Estimated by a model fitted to DFT

With ML-estimated HSE06, we obtain for Be on Si's site next to Be on Si's site in orthorhombic Si2N2O (remark: shallow levels aren't counted) a thermodynamic -1/-2 level above the valence band of 2.07 eV.